# Output of a DFT surrogate for known or invented materials

formula; symmetry; method; optical absorption per unit volume of a small spherical particle in water between 700 and 1350 nm [μm²/μm³]
MgRh4P3; P4/mmm, No. 123; ML-r2SCAN meta-GGA; 5.22
La8ZnCu7Si16Ir8; Pmm2, No. 25; ML-r2SCAN meta-GGA; 6.00